{"formula": "Cu2Al2YbSb2As", "sg": "P31m, trigonal", "xc": "ML-HSE06", "estimated band gap Eg [eV]": 0.00}